MgCa$_{2}$SbAs (No. 36); ML-r2SCAN+rVV10 shifted to the HSE06 gap; direct absorption at 589 nm: 1.8 per μm
SnHfLu$_{2}$S$_{6}$ (No. 6); ML-r2SCAN+rVV10 shifted to the HSE06 gap; direct absorption at 589 nm: 0.6 per μm
Sn$_{4}$Cd$_{2}$Ba$_{3}$ (No. 12); ML-r2SCAN+rVV10; Poisson ratio: 0.226
AgLa$_{4}$Te$_{3}$ (No. 221); ML-r2SCAN+rVV10; Young's modulus: 62 GPa